Estimates, from a fitted model

For each compound: ML-estimated polycrystalline bulk modulus [GPa]; ML-estimated room-temperature thermal conductivity [W/(m K)]; ML-estimated formation enthalpy [eV/atom]; ML-estimated volume per atom [Å³]
La2Ga0.8Al0.2Ni9: 132 16.0 -0.32 14.59
Fe2OSe: 64 3.95 -0.85 14.86
ZrCsSN: 55 2.13 -1.58 23.9
Si5Zn6O16: 131 4.33 -2.56 10.62
NdTi3O7: 152 1.76 -3.43 11.82
TaPO4: 78 3.85 -2.78 12.65
Fe2Ca: 78 15.1 0.06 17.24
Nb3GeSe6: 69 1.72 -0.89 21.5
LiScF4: 75 5.3 -3.93 11.19
AsCrS3: 35.1 2.12 -0.54 19.35
HO3: 8.3 2.64 -0.03 10.99
Pd2Ga2LaN: 131 16.7 -0.89 16.40
Rh2GaTb: 150 29.2 -0.86 16.80
GeSiTe (P4/nmm, #129): 30.8 8.8 -0.08 24.8
Zr2Tm2O7: 169 1.88 -3.84 12.87
Lu0.9Yb0.1PO4: 172 7.7 -3.38 11.60
Zr2Sr: 40.6 13.5 0.04 30.8
BaCu3Ti4O12: 177 2.91 -2.61 10.62
Fe3P0.3S0.7: 142 2.33 -0.25 12.32
Mg2BrN: 78 4.70 -1.28 15.62
SnCrS4: 40.2 3.04 -0.65 20.2
ZnB2H8 (P42nm, #102): 14.1 2.82 -0.04 10.17
Au5Dy2F21: 24.3 1.17 -1.98 15.27
CsN2.96O0.04: 17.0 1.13 -0.03 21.7